Crystal & Space group & Functional & Remark & Result \\
\hline
a-Sn$_{0.53}$Ge$_{0.28}$B$_{0.19}$O$_{x}$ & - & ML-DFT (r2SCAN) & a learned potential made the glass & static dielectric constant 10.8 \\
monoclinic Y$_{2}$In$_{4}$S$_{9}$ & P2$_{1}$/m, no. 11 & an ML model of a calculation of effective masses (r2SCAN on HSE06+D3's structure, without spin-orbit coupling) & - & mean hole mass 1.68 mₑ \\
Tl(0001) on BeAl2O4(101) (olivine structure) & - & ML-r2SCAN+rVV10 & this method failed a lab check & work of separation 0.58 J/m² \\
tetragonal TiCoGa$_{4}$Si & P4/mmm, no. 123 & ML-DFT (r2SCAN) & - & shear modulus 58 GPa \\
interface between Hf(0001) and LaAlO$_{3}$(11$\bar{2}$0) & - & ML-r2SCAN+rVV10 & this method failed a lab check & work of separation 2.14 J/m² \\
BL ScAsS$_{4}$ & - & ML-r2SCAN+rVV10 & this method failed a lab check & work of separation 0.239 J/m² \\
a-LaGaO$_{x}$ (La:Ga = 61:39) & - & ML-r2SCAN+rVV10 & a learned potential made the glass & Young's modulus 82 GPa \\
4H SiC(11$\bar{2}$0)/YPO$_{4}$(100) [I4$_{1}$/amd] interface & - & ML-r2SCAN+rVV10 & this method failed a lab check & work of separation 1.35 J/m² \\